# Learned estimates of DFT results for possibly hypothetical materials

Mg4Cd3Se2S5 (space group I-4m2), Br on Se's site / an ML model of the study of a defect (r2SCAN, against HSE06's band edges, with one trapped carrier's self-interaction removed) (remark: further charges may be stable) / defect's formation energy in mid-gap, under the growth that favours it -0.15 eV
SrIn2S2 (space group I41/amd), interstitial S, in the growth that favours it most / ML-r2SCAN+rVV10 with HSE06 band edges (remark: further charges may be stable) / formation energy with Fermi level in mid gap 1.05 eV
S3Sb2 (space group P-1), Sb-site Al, defect formation energy minimized over growth conditions / ML-r2SCAN+rVV10 with HSE06 band edges (remark: further charges may be stable) / formation energy with Fermi level in mid gap 1.64 eV
Cd3S2Se (space group Fdd2), H interstitial, defect formation energy minimized over growth conditions / ML-r2SCAN+rVV10 with HSE06 band edges (remark: further charges may be stable) / formation energy with Fermi level in mid gap 1.21 eV
AlAuTe2 (space group I-42d), H interstitial / an ML model of the study of a defect (r2SCAN, against HSE06's band edges) (remark: further charges may be stable) / defect's formation energy in mid-gap, under the growth that favours it 1.58 eV
AlLaS6Si2 (space group R3), S vacancy, defect formation energy minimized over growth conditions / ML-r2SCAN with HSE06 band edges (remark: further charges may be stable) / formation energy with Fermi level in mid gap 1.58 eV
Hf7SnO16 (space group P1), interstitial H / an ML model of the study of a defect (r2SCAN, against HSE06's band edges) (remark: further charges may be stable) / defect's formation energy in mid-gap, under the growth that favours it 0.65 eV
GaIn2P3 (space group Imm2), Li interstitial / an ML model of the study of a defect (r2SCAN+rVV10, against HSE06's band edges) (remark: further charges may be stable) / defect's formation energy in mid-gap, under the growth that favours it 0.31 eV
B4CaRe (space group Pbam), Re-site W, defect formation energy minimized over growth conditions / ML-r2SCAN with HSE06 band edges (remark: further charges may be stable) / formation energy with Fermi level in mid gap 0.62 eV
Hg3CdS4 (space group Pmn21), Co on Hg's site, in the growth that favours it most / ML-r2SCAN+rVV10 with HSE06 band edges (remark: further charges may be stable) / formation energy with Fermi level in mid gap 0.14 eV
ordered In0.5Al0.5Sb (space group R3m), In-site Mn, defect formation energy minimized over growth conditions / ML-r2SCAN+rVV10 with HSE06 band edges (remark: further charges may be stable) / formation energy with Fermi level in mid gap 0.36 eV
Cd2OSe (space group I-42d), Cd-site Cu, defect formation energy minimized over growth conditions / ML-r2SCAN with HSE06 band edges (remark: further charges may be stable) / formation energy with Fermi level in mid gap 0.80 eV